Machine-learning estimates, not calculations

[ML-predicted r2SCAN+rVV10] Rh(111) on NiSi(210) (MnP structure) (remark: this method has passed no lab check, and failed one on pairs that react): work of separation W_sep = 4.21 J/m2
[ML-predicted r2SCAN+rVV10] tetragonal Ti5Si4(100)/orthorhombic Ag2GeS3(010) interface (remark: this method failed a lab check: work of separation): work of separation W_sep = 2.77 J/m2
[ML-predicted r2SCAN+rVV10] cubic LaPb3(100)/cubic Na(110) interface: work of separation W_sep = 1.06 J/m2
[ML-predicted r2SCAN+rVV10] P21212 Pd7Se4(010) on Pm-3n Nb3Te(100): work of separation W_sep = 3.88 J/m2
[ML-predicted r2SCAN+rVV10] Fm-3m DyH2(111) on Pnma IrSi(010): work of separation W_sep = 2.71 J/m2
[ML-predicted r2SCAN+rVV10] hexagonal V2AlC(0001)/cubic GeTe(111) interface (remark: this method failed a lab check: work of separation): work of separation W_sep = 2.99 J/m2
[ML-predicted r2SCAN+rVV10] cubic LaSn3(100)/cubic Rb2PtCl6(100) interface (remark: this method failed a lab check: work of separation): work of separation W_sep = 0.49 J/m2
[ML-predicted r2SCAN+rVV10] orthorhombic AlTaO4(010)/orthorhombic ScAlO3(110) interface: work of separation W_sep = 2.35 J/m2
[ML-predicted r2SCAN+rVV10] cubic PdAs2(110)/cubic SnF3(110) interface (remark: this method failed a lab check: work of separation): work of separation W_sep = 0.55 J/m2
[ML-predicted r2SCAN+rVV10] hexagonal NbAu2(10-10)/rhombohedral KErS2(10-14) interface (remark: this method failed a lab check: work of separation): work of separation W_sep = 1.65 J/m2
[ML-predicted r2SCAN+rVV10] orthorhombic Nb3B4(001)/hexagonal Pd2Si(11-21) interface: work of separation W_sep = 3.75 J/m2
[ML-predicted r2SCAN+rVV10] tetragonal FeNi(100)/cubic ZrN(100) interface: work of separation W_sep = 2.53 J/m2